Formula, Space group, Case, Method, Result
CaCu₂Ga₂, "I4/mmm, #139", -, ML-r2SCAN, ΔHf -0.3 eV per atom
Ca3ZnCoO6, R-3c, at 300 K, ML-r²SCAN+U, κ_lat without phonon-isotope scattering 4 W/m-K
Nb(110) on top of rock salt-type KBr(110), -, -, ML-r²SCAN+rVV10 with HSE06 band edges, n-type Schottky barrier 1.3 eV
cubic K₂S(110) on top of cubic SrTiO₃(100), -, -, ML-r²SCAN+rVV10 with HSE06 band edges, band offset VBM(film) − VBM(substrate) 1.3 eV